Estimates, from a fitted model

ML-estimated Young's modulus [gigapascals]:
Ca₀.₄₂Ni₄Sb₄.₈₃Sn₇.₁₇: 107
ScBe₁₂: 278
PrZn₃As₃: 93
Cr₀.₉₇Fe₀.₀₃N₀.₉₇: 419
Ge₁₂H₂O₂₅: 126
CaSiZn: 99
Zr₀.₉W₀.₁C: 412
Tb₂CrAsS₇: 72
Ti₂.₆Ni₂Sn₀.₄: 165
Pr₃AlCN: 126
Ta₂SbC: 227
Mo₄H₈N₁.₈₅I₀.₁₅O₁₃: 41.4
H₃.₄₈Ge₀.₅₂Rh₀.₈₆: 65
EuAsO₃: 115
Ti₀.₇₆W₀.₂₄C: 506
Ce₇Ni₂.₂₄Ge₅.₇₆In₆: 92
Y₅B₆ (#65): 172
EuH6C6Sb4: 23.2
HfTiTaNbC₄: 494
MgB₁.₅₈C₀.₄₂: 284
Ge2Ir: 114
K₁₁Al₅F₂₆: 40.8
BaCoSi: 47.9
O₁₆H₁₅: 23.1
EuSi (#63): 90
Dy3AlC: 149
Cr₆Ni₁₆Si₇: 237
Hf₀.₃₁Nb₀.₆₉B₂: 547
Hf₀.₁₈Ti₀.₈₂: 118
Ni₄GeAs₃: 143
Fe₀.₉Ni₀.₁: 182
Nd₂Se₅: 76